Estimated by a model fitted to DFT

ML-r²SCAN+rVV10 gives cubic TiRe(111) grown on tetragonal CaWO₄(112) (remark: this method failed a lab check: work of separation) an ideal work of separation (W_sep) of 1.76 J m-2.

ML-r²SCAN+rVV10 gives Tl(0001) on B-ended ScB2(11−21) (aluminium diboride structure) (remark: this method has passed no lab check, and failed one on pairs that react) a separation work of 1.44 J m-2.

ML-r²SCAN+rVV10 predicts that hexagonal SrAg₅(0001) grown on cubic Al(111) has an ideal work of separation (W_sep) of 2.13 J m-2.

ML-r²SCAN+rVV10 gives rhombohedral NaNO₃(0001) grown on orthorhombic OsP₂(010) an ideal work of separation (W_sep) of 1.34 J m-2.